1. 1L-PtTe₂ in contact with Co (101̄0): ML-r2SCAN+rVV10 with HSE06 band edges (remark: this method failed a lab check) electron barrier height 0.95 eV
2. 1L-SnSe in contact with Nb₂CS₂: ML-r2SCAN+rVV10 with HSE06 band edges (remark: this method failed a lab check) electron barrier height 1.57 eV
3. monolayer PdSe2 on Rh(111): ML-r2SCAN+rVV10 with HSE06 band edges (remark: this method failed a lab check) electron barrier height 1.02 eV
4. 1L-WSe₂ in contact with Ni (111): ML-r2SCAN+rVV10 with HSE06 band edges (remark: this method failed a lab check) electron barrier height 0.83 eV
5. 1L-Bi₂Te₃ in contact with VSe₂: ML-r2SCAN+rVV10 with HSE06 band edges (remark: this method failed a lab check) electron barrier height 0.03 eV
6. 1L-PbI₂ in contact with ZrSiTe: ML-r2SCAN+rVV10 with HSE06 band edges (remark: this method failed a lab check) electron barrier height 0.71 eV
7. 1L-SnS₂ in contact with Ta₂Se: ML-r2SCAN+rVV10 with HSE06 band edges (remark: this method failed a lab check) electron barrier height 0.20 eV
8. monolayer GaS on Mg(10-10): ML-r2SCAN+rVV10 with HSE06 band edges (remark: this method failed a lab check) electron barrier height 0.35 eV
9. 1L-Bi₂Te₃ in contact with Cr (110): ML-r2SCAN+rVV10 with HSE06 band edges (remark: this method failed a lab check) electron barrier height -0.68 eV
10. 1L-InSe in contact with TaN (100): ML-r2SCAN+rVV10 with HSE06 band edges (remark: this method failed a lab check) electron barrier height 0.59 eV
11. monolayer SnS on Ru(0001): ML-r2SCAN+rVV10 with HSE06 band edges (remark: this method failed a lab check) electron barrier height 0.82 eV
12. monolayer α-In2Se3 (tetrahedral In down) on W(110): ML-r2SCAN+rVV10 with HSE06 band edges (remark: this method failed a lab check) electron barrier height 0.49 eV
13. 1L-MoS₂ in contact with NiSi₂ (111): ML-r2SCAN+rVV10 with HSE06 band edges (remark: this method failed a lab check) electron barrier height 0.50 eV
14. 1L-BiOBr in contact with Tl (101̄0): ML-r2SCAN+rVV10 with HSE06 band edges (remark: this method failed a lab check) electron barrier height -0.48 eV
15. 1L-BiOBr in contact with HfSiS: ML-r2SCAN+rVV10 with HSE06 band edges (remark: this method failed a lab check) electron barrier height -0.07 eV
16. 1L-α-In₂Se₃ (tetrahedral In down) in contact with IrO₂ (110): ML-r2SCAN+rVV10 with HSE06 band edges (remark: this method failed a lab check) electron barrier height 0.74 eV
17. monolayer MoSi2N4 on Ta(110): ML-r2SCAN+rVV10 with HSE06 band edges (remark: this method failed a lab check) electron barrier height 0.61 eV
18. 1L-SnS in contact with Al (100): ML-r2SCAN+rVV10 with HSE06 band edges (remark: this method failed a lab check) electron barrier height 0.94 eV
19. 1L-MoSSe (Se side down) in contact with Sn (100): ML-r2SCAN+rVV10 with HSE06 band edges (remark: this method failed a lab check) electron barrier height 0.84 eV
20. 1L-PdS₂ in contact with NbS₂: ML-r2SCAN+rVV10 with HSE06 band edges (remark: this method failed a lab check) electron barrier height 1.66 eV
21. 1L-α-In₂Se₃ (octahedral In down) in contact with NiSi₂ (111): ML-r2SCAN+rVV10 with HSE06 band edges (remark: this method failed a lab check) electron barrier height -0.44 eV
22. 1L-GaSe in contact with Ni (100): ML-r2SCAN+rVV10 with HSE06 band edges (remark: this method failed a lab check) electron barrier height 0.94 eV
23. 1L-ZrSe₂ in contact with Ag (111): ML-r2SCAN+rVV10 with HSE06 band edges (remark: this method failed a lab check) electron barrier height 0.21 eV
24. 1L-SnO in contact with CoSi₂ (111): ML-r2SCAN+rVV10 with HSE06 band edges (remark: this method failed a lab check) electron barrier height 1.58 eV
25. 1L-arsenene in contact with Sc (101̄0): ML-r2SCAN+rVV10 with HSE06 band edges (remark: this method failed a lab check) electron barrier height 1.36 eV
26. monolayer PdS2 on Co(0001): ML-r2SCAN+rVV10 with HSE06 band edges (remark: this method failed a lab check) electron barrier height 0.76 eV
27. 1L-PtSe₂ in contact with Pd (111): ML-r2SCAN+rVV10 with HSE06 band edges (remark: this method failed a lab check) electron barrier height 1.15 eV
28. 1L-Bi₂Te₃ in contact with Nb (110): ML-r2SCAN+rVV10 with HSE06 band edges (remark: this method failed a lab check) electron barrier height -0.62 eV
29. monolayer MoS2 on NbC(100): ML-r2SCAN+rVV10 with HSE06 band edges (remark: this method failed a lab check) electron barrier height 0.19 eV
30. 1L-GaS in contact with Mo (110): ML-r2SCAN+rVV10 with HSE06 band edges (remark: this method failed a lab check) electron barrier height 0.82 eV
31. 1L-MoSe₂ in contact with Ti₃C₂Cl₂: ML-r2SCAN+rVV10 with HSE06 band edges (remark: this method failed a lab check) electron barrier height 0.82 eV
32. 1L-ZrS₂ in contact with Ni (100): ML-r2SCAN+rVV10 with HSE06 band edges (remark: this method failed a lab check) electron barrier height 0.54 eV